formula & theory & remark & Schottky barrier Φ$_{n}$ [eV] \\
\hline
InGaAs$_{2}$(110) covered by IrGa & ML-r2SCAN with HSE06 band edges & this method failed a lab check & -0.10 \\
Si(001) covered by Ta$_{2}$Ni, with N segregated at the interface & ML-r2SCAN with HSE06 band edges & this method failed a lab check & 0.48 \\
3C-SiC(110) covered by TiC & ML-r2SCAN with HSE06 band edges & this method failed a lab check & 0.27 \\
β-Ga$_{2}$O$_{3}$(100) covered by Y$_{3}$Ge$_{5}$ & ML-r2SCAN with HSE06 band edges & this method failed a lab check & 0.16 \\
Ge(001) covered by TiSb & ML-r2SCAN with HSE06 band edges & this method failed a lab check & 0.47 \\
AlN(000$\bar{1}$) covered by Mo$_{3}$Si & ML-r2SCAN with HSE06 band edges & this method failed a lab check & 2.36 \\
Ge(111) covered by La$_{2}$Sb & ML-r2SCAN with HSE06 band edges & this method failed a lab check & 0.42 \\
TiPt3 on O-terminated diamond(001) & ML-r2SCAN with HSE06 band edges & this method failed a lab check & 3.24 \\
AlAs(110) covered by ErBi & ML-r2SCAN with HSE06 band edges & this method failed a lab check; 4f levels left out & 0.84 \\
GaN(10$\bar{1}$0) covered by RhTe$_{2}$ & ML-r2SCAN with HSE06 band edges & this method failed a lab check & 1.44 \\
Si(001) covered by YB$_{12}$ & ML-r2SCAN with HSE06 band edges & this method failed a lab check & 0.39 \\
SiSn2 on 3C-SiC(001) & ML-r2SCAN with HSE06 band edges & this method failed a lab check & 0.32 \\
Ni5Ga3 on Si(110), with segregated Sb & ML-r2SCAN with HSE06 band edges & this method failed a lab check & 0.35 \\
β-Ga$_{2}$O$_{3}$(010) covered by W & ML-r2SCAN with HSE06 band edges & this method failed a lab check & 0.36 \\
GaP(001) covered by Mo$_{3}$Ga & ML-r2SCAN with HSE06 band edges & this method failed a lab check & 1.15 \\
ScSn2 on InGaP2(001) & ML-r2SCAN with HSE06 band edges & this method failed a lab check & 0.51 \\
Nb3Rh on c-BN(001) & ML-r2SCAN with HSE06 band edges & this method failed a lab check & 3.43 \\
MgAg on 6H-SiC(0001) & ML-r2SCAN with HSE06 band edges & this method failed a lab check & 1.19 \\
4H-SiC(000$\bar{1}$) covered by Nb$_{3}$Ge & ML-r2SCAN with HSE06 band edges & this method failed a lab check & 1.43 \\
O-terminated diamond(001) covered by NiAs & ML-r2SCAN with HSE06 band edges & this method failed a lab check & 2.88 \\
diamond(110) covered by TiPt$_{8}$ & ML-r2SCAN with HSE06 band edges & this method failed a lab check & 4.23 \\
SiGe(001) covered by ErGa$_{3}$ & ML-r2SCAN with HSE06 band edges & this method failed a lab check; 4f levels left out & 0.39 \\
Nb3Rh on AlAs(001) & ML-r2SCAN with HSE06 band edges & this method failed a lab check & 0.81 \\
Si(111) covered by MoB & ML-r2SCAN with HSE06 band edges & this method failed a lab check & 0.59 \\
Ga$_{2}$AsP(001) covered by Ni$_{2}$P & ML-r2SCAN with HSE06 band edges & this method failed a lab check & 1.19 \\
ZrGe2 on AlGaN2(10-10) & ML-r2SCAN with HSE06 band edges & this method failed a lab check & 1.57 \\
RhSi on GaN(0001) & ML-r2SCAN with HSE06 band edges & this method failed a lab check & 0.79 \\
YIr2 on H-terminated diamond(110) & ML-r2SCAN with HSE06 band edges & this method failed a lab check & 4.08 \\
YPb3 on 4H-SiC(0001) & ML-r2SCAN with HSE06 band edges & this method failed a lab check & 1.38 \\
SiGe(110) covered by VH$_{2}$ & ML-r2SCAN with HSE06 band edges & this method failed a lab check & 0.56 \\
4H-SiC(0001) covered by IrSi & ML-r2SCAN with HSE06 band edges & this method failed a lab check & 1.90 \\
CdZnTe$_{2}$(001) covered by LaPd$_{3}$ & ML-r2SCAN with HSE06 band edges & this method failed a lab check & 0.32 \\